Compound	Space group	System	Functional	E_f (close antisite pair) [eV]
NiTiS3	R-3	interchange of one Ni atom and one Ti atom, charge: 0	ML-r²SCAN+U	0.91
V3In2	P63/mmc	interchange of one In atom and one V atom, charge: 0	ML-r2SCAN	1.52
Ca2TaN3	C2/c	interchange of one Ca atom and one Ta atom, charge: 0	ML-r2SCAN	2.64
Nb5SnGe2P	P4/mmm	interchange of one P atom and one Ge atom, charge: 0	ML-r2SCAN	0.35
Ca4Pd2AgAu	Cm	interchange of one Pd atom and one Ag atom, charge: 0	ML-r2SCAN	-0.01
MgNb2O6	P42/mnm	interchange of one Mg atom and one Nb atom, charge: 0	ML-r2SCAN	0.51
Ca10Al5Ni6Pd4	Pmma	Al and Ni on each other's sites, charge: 0	ML-r2SCAN	0.88
La8Cu5Pd8	P321	interchange of one Cu atom and one La atom, charge: 0	ML-r2SCAN	2.04
LaPtIn	P-62m	In and Pt on each other's sites, charge: 0	ML-r2SCAN	1.44
BaZnAsF	P4/nmm	Ba and Zn on each other's sites, charge: 0	ML-r2SCAN	5.67
BeGa2N2	Cm	interchange of one N atom and one Ga atom, charge: 0	ML-r2SCAN	8.91
CrNi2Pt8	C2/m	interchange of one Pt atom and one Cr atom, charge: 0	ML-r2SCAN	0.08
Ba5Bi3	Pnma	interchange of one Bi atom and one Ba atom, charge: 0	ML-r2SCAN	3.86
Zn4S3Se	P-43m	interchange of one S atom and one Zn atom, charge: 0	ML-r²SCAN+rVV10	6.81
Y3Mg2Ga3C23	Cmc21	interchange of one C atom and one Y atom, charge: 0	ML-r2SCAN	7.11
Y2ZrN2	R-3m	Zr and Y on each other's sites, charge: 0	ML-r2SCAN	0.57